orthorhombic Ti$_{3}$La$_{2}$O$_{9}$ (Pmmm) by ML-HSE → ion-clamped dielectric constant 5.45
rhombohedral MnSiS$_{3}$O$_{12}$ (R3c) by ML-r²SCAN+U and HSE06 → ion-clamped dielectric constant 2.38
tetragonal AgRbO (I4/mmm) by ML-r²SCANh → ion-clamped dielectric constant 3.28
CaZn2N2 (P-3m1) by ML-r²SCAN → ion-clamped dielectric constant (r²SCAN) 7.00
tetragonal K$_{4}$TeCl$_{2}$ (I4$_{1}$/amd) by ML-r²SCAN → ion-clamped dielectric constant (r²SCAN) 2.72
orthorhombic Pd$_{2}$Zn$_{17}$SrSe$_{4}$S$_{16}$ (Pbam) by ML-HSE → ion-clamped dielectric constant 5.92
tetragonal Sc$_{6}$Gd$_{6}$Sr$_{2}$BaO$_{21}$ (P4$_{2}$/mnm) by ML-r²SCAN → ion-clamped dielectric constant (r²SCAN) 4.35
SrNiCr2O8 (R-3) by ML-HSE → ion-clamped dielectric constant 3.99
monoclinic Pb$_{3}$Ba$_{2}$O$_{8}$ (C2/m) by ML-HSE → ion-clamped dielectric constant 3.96
orthorhombic ZnBa$_{2}$Sb$_{2}$ (Ibam) by ML-r²SCANh → ion-clamped dielectric constant 9.4
monoclinic TaCdCaN$_{3}$ (Cc) by ML-HSE → ion-clamped dielectric constant 5.29
orthorhombic PH$_{8}$C$_{4}$N$_{3}$O$_{4}$ (P2$_{1}$2$_{1}$2$_{1}$) by ML-r²SCAN → ion-clamped dielectric constant (r²SCAN) 2.50